Learned estimates of DFT results for real and hypothetical materials (not simulated directly).

GeSeS (space group Ima2) | ML-r2SCAN+rVV10 and r2SCAN | electron effective mass including polaronic renormalisation 0.71 m_0
V2Cu3SnS2O11 (space group P-1) | ML-r2SCAN | electron effective mass including polaronic renormalisation 5.7 m_0
Ge3O3N2 (space group Cmcm) | ML-r2SCAN | electron effective mass including polaronic renormalisation 0.332 m_0
Sr7Br2F12 (space group P-6) | ML-r2SCAN | electron effective mass including polaronic renormalisation 1.38 m_0